Estimates, from a fitted model

# ML-estimated Vickers hardness [GPa]; ML-estimated enthalpy of formation [eV atom⁻¹]; ML-estimated thermal conductivity [W m⁻¹ K⁻¹]; ML-estimated bulk modulus [gigapascals]
HNa0.75Rb0.25 | 1.1 -0.28 2.99 18
YRh$_{5.76}$Al$_{0.24}$Sb$_4$ | 6.5 -0.68 6.7 150
HfNbGa | 7.5 -0.45 13.4 150
HoN$_4$ | 4.5 -0.31 6.7 80
tetragonal YbCu$_{6.86}$Ga$_{5.14}$ (#139) | 5.9 -0.25 38.9 110
FeCo$_{0.8}$Ir$_{0.2}$VRh | 3.4 -0.24 26.1 210
Nb0.91Zr0.09 | 1.8 -0.03 22.8 160
Sc$_2$Pt$_4$Pd$_2$B | 6.1 -0.94 21.9 200
Zn$_{0.9}$Y$_{0.1}$O | 5.5 -2.01 8.0 140
BiSe$_2$ | 1.2 -0.26 1.05 34
Ti$_{1.08}$Nb$_{0.9}$Ta$_{3.82}$Hf$_{0.2}$ | 4.3 -0.06 15.1 170
K$_3$Y$_2$F$_9$ | 1.4 -3.87 2.24 43
Hf$_2$N$_2$S | 11 -1.99 11.2 180
BaErAgTe2Se | 1.8 -1.50 0.75 42
Y$_4$SI$_2$O$_7$ | 4.2 -3.00 2.17 66
SrSn$_{1.3}$Pt$_{2.7}$ | 4.2 -0.78 19.1 110